Surrogate-model predictions

According to surrogate r2SCAN+rVV10, ScF3(110) with a TaSe3(001) overlayer (remark: this method failed a lab check: work of separation) has an interfacial work of separation of 0.25 J/m^2.
According to surrogate r2SCAN+rVV10, tetragonal PbTiO3(210) with a Ni3S2(01-12) overlayer (remark: this method failed a lab check: work of separation) has an interfacial work of separation of 0.95 J/m^2.
At the surrogate r2SCAN+rVV10 level, NdS(100) with a Li(111) overlayer shows an interfacial work of separation of 0.96 J/m^2.
At the surrogate r2SCAN+rVV10 level, cubic GeTe(100) with an ErAs(100) overlayer (remark: this method failed a lab check: work of separation) shows an interfacial work of separation of 1.04 J/m^2.
At the surrogate r2SCAN+rVV10 level, P-6m2 MoP(10-10) on P42/nmc HgI2(001) (remark: this method failed a lab check: work of separation) shows an interfacial work of separation of 0.39 J/m^2.
At the surrogate r2SCAN+rVV10 level, RbAu(110) with an YPt3(110) overlayer (remark: this method failed a lab check: work of separation) shows an interfacial work of separation of 2 J/m^2.
At the surrogate r2SCAN+rVV10 level, LiCoO2(10-14) with a BiTaO4(010) overlayer shows an interfacial work of separation of 0.47 J/m^2.
According to surrogate r2SCAN+rVV10, GaAs(110) with a ScPt3(110) overlayer (remark: this method failed a lab check: work of separation) has an interfacial work of separation of 2.69 J/m^2.
According to surrogate r2SCAN+rVV10, IrO2(101) with a Cd(10-10) overlayer has an interfacial work of separation of 1.84 J/m^2.
At the surrogate r2SCAN+rVV10 level, Ba3Nb2O8(0001) with a Ti3SiC2(0001) overlayer (remark: this method failed a lab check: work of separation) shows an interfacial work of separation of 0.42 J/m^2.
At the surrogate r2SCAN+rVV10 level, TiIr3(111) with a monoclinic MoO2(100) overlayer shows an interfacial work of separation of 2.84 J/m^2.
At the surrogate r2SCAN+rVV10 level, Ti2O(01-11) with a Hf(0001) overlayer shows an interfacial work of separation of 3.53 J/m^2.